Estimates, from a fitted model

For each compound: ML-estimated thermal conductivity [W/(cm K)]; ML-estimated highest Raman-active frequency [THz]; ML-estimated volume per atom [Å³]
Cu2V2PtO9 is 0.029 27.2 12.03
Cd₀.₈₄Mn₀.₁₆Te is 0.017 5.57 32.8
BeAl1.98Cr0.02O4 is 0.29 26.9 8.17
CdGeP₁.₅₄As₀.₄₆ is 0.046 11.4 22.8
TbTeAlI10 is 0.0040 9.10 43.5
PtPdS2 is 0.15 13.3 18.04
Zr₀.₉Y₀.₁O₁.₉₂₆ is 0.029 22.2 11.64
CoAlB is 0.24 23.0 9.99
Li2LaYF8 is 0.038 14.1 12.44
BeGeSb₂ is 0.21 14.9 24.8
AgGeAs is 0.019 8.56 21.4
Cu₁.₇₈Se₀.₉₉S₀.₀₁ is 0.020 7.03 16.84
Ca₂.₈₈Fe₀.₁₂Al₂Si₃O₁₂H₀.₂₈ is 0.058 33.3 10.38
Ge₀.₈Sn₀.₂ is 0.079 8.36 24.6
CsHoSe2 (R-3m) is 0.017 5.40 31.8
HfLa₂Te₅ is 0.009 5.25 29.9
HfK₄O₄ is 0.017 18.6 19.85
CrAs2 is 0.064 9.55 16.08
CuYSb₂ is 0.23 5.49 22.5
Zn₃Sn₃Cs₃SbP₆ is 0.010 10.3 27.6
Ce2Fe2O7 is 0.064 18.6 12.13
Bi₂Sr₂Ba is 0.015 3.66 42.6
NaP₂ is 0.020 15.2 22.2
Y₀.₃₂Ga₀.₆₈BO₃ is 0.054 40.0 9.57
Ag₅RbTe₃ is 0.0019 4.95 26.7
AuVSe₂ is 0.014 8.97 18.92
orthorhombic CrOI (Pmmn, #59) is 0.063 17.6 20.4
Te₃Pt is 0.12 5.00 26.0
Ga₂SiO₅ is 0.065 32.6 11.00
InNaRb₂Cl₆ is 0.009 9.13 28.0
Pb₂KI₅ is 0.0036 3.66 39.9
La₀.₁₄Al₀.₈₆N is 0.049 25.7 11.53